Estimates, from a fitted model

For each compound: ML-estimated bandgap [electron volts]; ML-estimated mean atomic volume [Å³]; ML-estimated Debye temperature [kelvin]; ML-estimated shear modulus [GPa]
Sr(HO)₂: 6.2, 11.96, 337, 19.6
B₂ZnTiO₆: 3.8, 9.18, 641, 79
Ti₉MnO₂₀: 2.9, 10.76, 688, 89
Co₁.₆Ni₀.₄CsS₂: 0.80, 21.7, 223, 20.0
CaIr₂O₅: 0.31, 12.24, 336, 52
CsTbSe0.16S1.84: 3.4, 29.4, 239, 26.4
K0.99Cs0.01F: 10.5, 19.28, 327, 16.3
ZnBi2S4: 1.4, 24.5, 202, 19.4